Estimated by a model fitted to DFT

Within ML-r2SCAN+rVV10, ErSb(100) deposited on ZrIr3(100) is found to have a work of interfacial separation of 3.22 J/m2.

Cmcm ScGe(111) on Pm-3m HoHg(111) was studied in ML-r2SCAN+rVV10, where its work of interfacial separation equals 2.01 J/m2.

Yb(111) deposited on TaIrTe4(001) was studied in ML-r2SCAN+rVV10, where its work of interfacial separation equals 1.46 J/m2.

Within ML-r2SCAN+rVV10, I41/a CaZnF4(101) on C2/m HgCdO2(11-1) is found to have a work of interfacial separation of 0.83 J/m2.